Surrogate-model predictions

ML-predicted HSE06 predicts that a vacancy left by a missing O atom next to a single As atom replacing O in monoclinic HfO2 has a pair binding energy for a Fermi level at the conduction band's bottom of 0.64 eV.

ML-HSE06 gives Al on Zr's site next to interstitial Mn in monoclinic ZrO2 a binding energy, neutral complex from neutral partners of 3.68 eV.